formula; space group; functional; plasma frequency [eV]
Au₂Ag₃Al₄Ba₂; C2/m; ML-r2SCAN; 3.86